Formula  Functional  Remark  Modulus of elasticity [GPa]
glassy 65.8WO₃·24.2La₂O₃·9.9TiO₂  ML-r2SCAN+rVV10  a learned potential made the glass  50.8
glassy Zn₃₃Ga₂₇Te₄₀  ML-r2SCAN+rVV10  a learned potential made the glass  45.7
glassy 26.6Al₂O₃·43TeO₂·30.4ZnO  ML-r2SCAN+rVV10  a learned potential made the glass  78
glassy 39TiO₂·32ZrO₂·29SiO₂  ML-r2SCAN+rVV10  a learned potential made the glass  103
glassy 69.1Al₂O₃·12.7Ga₂O₃·18.2MgO  ML-r2SCAN+rVV10  a learned potential made the glass  148
amorphous Al50Si40Hf10 oxide  ML-r2SCAN+rVV10  a learned potential made the glass  105
amorphous Sb27Al43Si21Te9  ML-r2SCAN+rVV10  a learned potential made the glass  61
amorphous Ge33In8Se30Te29  ML-r2SCAN+rVV10  a learned potential made the glass  25.1
amorphous Zn29Te59Se12  ML-r2SCAN+rVV10  a learned potential made the glass  25.6
glassy Ge₅₉As₃₄Sb₇  ML-r2SCAN+rVV10  a learned potential made the glass  55
glassy Si₀.₉₂Nb₀.₀₈O₁.₃₆N₀.₄₅₃  ML-r2SCAN+rVV10  a learned potential made the glass  104
non-crystalline Co₅₅Sc₂₁C₂₄  ML-r2SCAN  a learned potential made the glass; the modulus is about 15% above a fully relaxed glass's  141
glassy 60.2ZrO₂·28HfO₂·7.5Y₂O₃·4.3TiO₂  ML-r2SCAN+rVV10  a learned potential made the glass  138
glassy Si₀.₆₅Ba₀.₂₆Al₀.₀₉O₀.₇₉₅N₀.₆  ML-r2SCAN+rVV10  a learned potential made the glass  90
glassy Co₈₀B₁₄S₆  ML-r2SCAN  a learned potential made the glass; the modulus is about 15% above a fully relaxed glass's  159
glassy 85.1SiO₂·9.2B₂O₃·5.7Al₂O₃  ML-r2SCAN+rVV10  a learned potential made the glass  60
amorphous Si30Ga30In30Zn10 oxide  ML-r2SCAN+rVV10  a learned potential made the glass  91
glassy 63.3SiO₂·34.7CaO·2Al₂O₃  ML-r2SCAN+rVV10  a learned potential made the glass  69
glassy 50.3ZnO·32.7ZrO₂·11.7Ga₂O₃·5.3In₂O₃  ML-r2SCAN+rVV10  a learned potential made the glass  108
glassy 31.6In₂O₃·27.6SiO₂·23.7ZnO·17.1MgO  ML-r2SCAN+rVV10  a learned potential made the glass  99
glassy Si₃₀B₂₇C₄₃ (mass density 2.308 g cm⁻³)  ML-r2SCAN+rVV10  a learned potential made the glass  212
glassy 64TiO₂·24SrO·6TeO₂·6ZrO₂  ML-r2SCAN+rVV10  a learned potential made the glass  91
glassy Ge₄₂Si₁₅Se₄₃  ML-r2SCAN+rVV10  a learned potential made the glass  37.3
glassy 85Al₂O₃·15B₂O₃  ML-r2SCAN+rVV10  a learned potential made the glass  149